Surrogate-model predictions

{"compound": "ZrSiO4", "space_group": "I41/amd", "system": "diffusing I interstitials with charge +1, zircon-type", "method": "ML-r2SCAN", "energy barrier for diffusion (excluding formation) [eV]": 0.39}
{"compound": "C", "space_group": "Fd-3m", "system": "As_C-V_C pair, q = 0, diamond-cubic", "method": "estimated HSE06", "migration enthalpy [eV]": 8.54}
{"compound": "LiTaO3", "system": "Bi interstitial in charge state +3, rhombohedral", "method": "ML-r2SCAN", "diffusion barrier [eV]": 2.06}
{"compound": "Y3Al5O12", "space_group": "Ia-3d", "system": "-1 state of interstitial Br, garnet", "method": "ML-predicted r2SCAN", "activation energy for migration [eV]": 0.78}
{"compound": "Ni", "system": "vacancy-assisted Pt on Ni sites (with V_Ni), fcc", "method": "estimated r2SCAN", "migration barrier [eV]": 1.42}
{"compound": "zinc-blende CdTe", "system": "Pt interstitial, q = 0", "method": "ML-predicted r2SCAN", "energy barrier for diffusion (excluding formation) [eV]": 0.67}
{"compound": "SnO", "space_group": "P4/nmm", "system": "Fe migration by the interstitial mechanism, tetragonal, charge +1", "method": "ML-predicted HSE06", "migration energy [eV]": 0.54}
{"compound": "HfO2", "space_group": "Pca21", "system": "+2 state of interstitial Fe atoms, polar orthorhombic", "method": "surrogate r2SCAN", "migration enthalpy [eV]": 2.63}